{"compound": "Zr8Nb3Hf", "space_group": "P3m1", "method": "ML-r2SCAN", "Debye temperature [K]": 273}